{"compound": "amorphous La71Ti29 oxide", "method": "ML-r2SCAN+rVV10", "remark": "a learned potential made the glass", "density [g/cm³]": 5.73}
{"compound": "Y2O3-doped HfO2 glass (11.7 mol% Y2O3)", "method": "ML-r2SCAN+rVV10", "remark": "a learned potential made the glass", "density [g/cm³]": 8.66}
{"compound": "Zn0.82In0.18O1.09 glass", "method": "ML-r2SCAN+rVV10", "remark": "a learned potential made the glass", "density [g/cm³]": 5.86}
{"compound": "amorphous Ge31Se65Si4", "method": "ML-r2SCAN+rVV10", "remark": "a learned potential made the glass", "density [g/cm³]": 4.04}
{"compound": "PbO-Bi2O3-TiO2 glass (molar ratio 60.2:13.6:26.1)", "method": "ML-r2SCAN+rVV10", "remark": "a learned potential made the glass", "density [g/cm³]": 7.58}
{"compound": "La2O3-Al2O3-SiO2-TiO2 glass (molar ratio 43.8:21.5:26.4:8.3)", "method": "ML-r2SCAN+rVV10", "remark": "a learned potential made the glass", "density [g/cm³]": 4.99}
{"compound": "Se58Te22Si15Sb5 glass", "method": "ML-r2SCAN+rVV10", "remark": "a learned potential made the glass", "density [g/cm³]": 4.34}
{"compound": "amorphous Si53In30P10Cu7 oxide", "method": "ML-r2SCAN+rVV10", "remark": "a learned potential made the glass", "density [g/cm³]": 3.70}
{"compound": "amorphous S84Si16 oxide", "method": "ML-r2SCAN+rVV10", "remark": "a learned potential made the glass", "density [g/cm³]": 2.80}
{"compound": "Ti48Sb37Se15 glass", "method": "ML-r2SCAN+rVV10", "remark": "a learned potential made the glass", "density [g/cm³]": 5.61}
{"compound": "amorphous In44Zn35W21 oxide", "method": "ML-r2SCAN+rVV10", "remark": "a learned potential made the glass", "density [g/cm³]": 6.65}
{"compound": "Ge34S33Se33 glass", "method": "ML-r2SCAN+rVV10", "remark": "a learned potential made the glass", "density [g/cm³]": 3.45}